{"formula": "melt-quenched amorphous Al16.6La14.6Hf7.3O61.5", "xc": "ML-r2SCAN+rVV10", "remark": "a learned potential made the glass", "density [g/cm^3]": 5.79}
{"formula": "amorphous iron-cobalt-boron (55 at.% Fe, 33 at.% Co and 12 at.% B)", "xc": "ML-DFT-r2SCAN", "remark": "a learned potential made the glass", "density [g/cm^3]": 7.86}
{"formula": "melt-quenched amorphous gallium-germanium-antimony-tellurium (16 at.% Ga, 26 at.% Ge, 27 at.% Sb and 31 at.% Te)", "xc": "ML-r2SCAN+rVV10", "remark": "a learned potential made the glass", "density [g/cm^3]": 5.63}
{"formula": "melt-quenched amorphous Nb23Zr3.5Ge2.9O70.5", "xc": "ML-r2SCAN+rVV10", "remark": "a learned potential made the glass", "density [g/cm^3]": 4.29}